Surrogate-model predictions

- 4H-SiC (P63mc), Mg on Si's site next to Si on C's site: surrogate HSE06 hybrid DFT binding energy (positive if they attract) (Mg_Si(-1) + Si_C(0) → Mg_Si–Si_C(-1)) 0.72 eV
- zinc-blende indium monophosphide, Al hopping between interstitial positions, q = +3: surrogate r2SCAN meta-GGA migration barrier 1.45 eV
- alpha-aluminum(III) oxide, Zr at the Al position adjacent to Cu at the Al position: ML-HSE06 hybrid DFT (remark: shallow levels aren't counted) transition level above valence band (+2/+1) 0.16 eV
- zinc-blende gallium monoarsenide, C hopping between interstitial positions, q = -2: ML-r2SCAN meta-GGA migration barrier 1.03 eV
- HfSiO4 (I41/amd), S on O's site next to Si on Hf's site: ML-HSE06 hybrid DFT binding energy (positive if they attract) (S_O(0) + Si_Hf(-2) → S_O–Si_Hf(-2)) 1.25 eV
- InGaZnO4 (P2/m), Ag on Ga's site next to Y on Zn's site, an ordered alloy: estimated HSE06 hybrid DFT (remark: shallow levels aren't counted) transition level above valence band (+2/+1) 0.14 eV
- baddeleyite (zirconium(IV) oxide), Ta at the Zr position adjacent to Nb at the Zr position: ML-predicted HSE06 hybrid DFT (remark: shallow levels aren't counted) transition level above valence band (+1/0) 4.23 eV
- c-boron nitride, interstitial Ni adjacent to W at the B position: surrogate HSE06 hybrid DFT binding energy (positive if they attract) (W_B(-1) + Ni_i(-1) → W_B–Ni_i(-2)) 2.3 eV
- ferroelectric orthorhombic hafnium(IV) oxide, interstitial N adjacent to La at the Hf position: ML-predicted HSE06 hybrid DFT (remark: shallow levels aren't counted) transition level above valence band (+3/+2) 0.67 eV
- wurtzite aluminium nitride (P6_3mc, #186), vacant N site adjacent to Ga at the N position: surrogate HSE06 hybrid DFT (remark: shallow levels aren't counted) transition level above valence band (+4/+3) 0.34 eV
- zinc-blende ZnSe (F-43m, #216), In at the Zn position adjacent to Ag at the Zn position: ML-predicted HSE06 hybrid DFT binding energy (positive if they attract) (Ag_Zn(-1) + In_Zn(+1) → Ag_Zn–In_Zn(0)) 0.41 eV
- β-trisilicon tetranitride, Te at the N position adjacent to Hf at the Si position: ML-estimated HSE06 hybrid DFT binding energy (positive if they attract) (Hf_Si(0) + Te_N(+1) → Hf_Si–Te_N(+1)) 0.3 eV
- MgO (magnesium monoxide) (Fm-3m, #225), Cl at the O position adjacent to As at the Mg position: estimated HSE06 hybrid DFT (remark: shallow levels aren't counted) transition level below conduction band (+4/+3) 4.91 eV
- 2H-tungsten(IV) selenide (P6_3/mmc, #194), N at the Se position adjacent to Li at the W position: estimated HSE06 hybrid DFT (remark: shallow levels aren't counted) transition level above valence band (-1/-2) 0.81 eV
- monoclinic gallium sesquioxide, O self-interstitial adjacent to B at the Ga position: ML-predicted HSE06 hybrid DFT (remark: shallow levels aren't counted) transition level above valence band (+2/+1) 0.6 eV
- ordered Hf0.5Zr0.5O2 (Pc, #7), La at the Hf position adjacent to C at the Hf position, compositionally ordered alloy: surrogate HSE06 hybrid DFT (remark: shallow levels aren't counted) transition level above valence band (-3/-5) 5.07 eV